Compound; Symmetry; Theory; ΔE to next CB (same spin) [eV]
NaCrP2O7; P21/c; ML-r2SCAN+U; 0.00